Neural-network predictions for real and hypothetical materials.

formula, space group, system, method, remark, result
non-crystalline Te-Ta-Pb-O (cation ratio Te:Ta:Pb = 44:34:22), -, -, ML-r²SCAN with HSE06's shift, a learned potential made the glass; this method failed a lab check, estimated Tauc gap 3.83 eV
Mg3Ga2Si3O12, Pnma, -, ML-DFT-PBEsol, -, shear modulus 71 GPa
Ti2Sc, Cmcm, "neutral Ti vacancy, Ti-rich limit", ML-DFT-r2SCAN, -, formation energy 1.99 eV
Si14H10ClMnN2O3S, P-1, -, ML-r²SCAN+rVV10, -, mean electron effective mass 4.8 electron masses
CaMnTe4AsOs2, P213, -, ML-DFT-r2SCAN, -, resistivity at 300 K 155 μΩ cm
ErSb3C3, P63/mmc, -, ML-DFT-r2SCAN, -, formation energy -0.04 eV per atom
B-type pentoxide-type Ta2O5 (110) covered by Ir (001), -, -, ML-r²SCAN+rVV10, this method failed a lab check, work of separation 1.46 J/m²
PtFe3GaNb15LaCa, Cm, -, ML-DFT-r2SCAN, -, plasma frequency 2.26 eV
(10-11) Hg2KO2I surface, P6222, -, ML-r²SCAN+rVV10, -, ionization potential 5.35 eV
Cs4BiSbI10O30, C2, -, ML-r²SCANh, -, formation energy -0.73 eV per atom
Mo(110) on ZnF2(100) (rutile structure), -, -, ML-r²SCAN+rVV10 with HSE06 band edges, -, electron barrier 1.54 eV
(10-11) Cr4AlN3 surface, P63/mmc, -, ML-DFT-r2SCAN, -, surface energy 1.86 J/m²